Compound & Space group & Theory & Result \\
\hline
HfTiGe & P-62m & ML-r²SCAN & E$_{form}$ (SOC) -0.8 eV/atom \\
monoclinic AsC$_3$ & Pm & ML-r²SCAN & r²SCAN bandgap excluding SOC 0.6 eV \\